# Approximate values from a learned model for known or invented materials (not simulated directly)

Sc$_2$RhGa$_2$ (P2$_1$/c, no. 14), V$_{Ga}^{0}$ center, Ga-rich growth conditions / ML-r²SCAN / defect formation energy 2.05 eV
Hf$_2$Cr$_4$Si$_5$ (Ibam, no. 72), V$_{Hf}^{0}$ center, Hf-rich growth conditions / ML-r²SCAN / defect formation energy 2.98 eV
HgS (P6$_4$22, no. 181), V$_{S}^{0}$ center, S-rich growth conditions / ML-r2SCAN+rVV10 / defect formation energy 1.35 eV
Ca$_4$PdN (C2/c, no. 15), V$_{Ca}^{0}$ center, Ca-rich growth conditions / ML-r²SCAN / defect formation energy 1.65 eV
C12H18AgN5O3S (Pmn2_1), neutral H vacancy (V(H)), in the hydrogen-rich limit / ML-r²SCAN / defect formation energy 1.52 eV
AgCuOs$_2$O$_4$ (P$\bar{6}$m2, no. 187), V$_{Cu}^{0}$ center, Cu-rich growth conditions / ML-r²SCAN / defect formation energy 0.47 eV
Cu$_2$AgHgPo$_2$Pt$_2$ (I4mm, no. 107), V$_{Cu}^{0}$ center, Cu-rich growth conditions / ML-r2SCAN+rVV10 / defect formation energy 0.14 eV
Au$_2$Sn$_3$Te$_6$ (R3m, no. 160), V$_{Sn}^{0}$ center, Sn-rich growth conditions / ML-r2SCAN+rVV10 / defect formation energy 0.84 eV
Cu$_5$SiS$_2$ (I4/mmm, no. 139), V$_{S}^{0}$ center, S-rich growth conditions / ML-r²SCAN / defect formation energy 1.69 eV
ordered Hg$_{0.5}$Mg$_{0.5}$Te (I$\bar{4}$2d, no. 122), V$_{Mg}^{0}$ center, Mg-rich growth conditions / ML-r2SCAN+rVV10 / defect formation energy 3.64 eV
Hf$_3$NiC$_4$ (R$\bar{3}$m, no. 166), V$_{C}^{0}$ center, C-rich growth conditions / ML-r²SCAN / defect formation energy 0.11 eV
BaSb$_2$H$_{12}$ (P$\bar{1}$, no. 2), V$_{Sb}^{0}$ center, Sb-rich growth conditions / ML-r2SCAN+rVV10 / defect formation energy 1.33 eV